| Formula | Method | Remark | Work of separation [J/m²] |
|---|---|---|---|
| TiN(001) on Pb-ended PbTiO3(100) (tetragonal perovskite structure) | ML-r2SCAN+rVV10 | this method failed a lab check | 0.75 |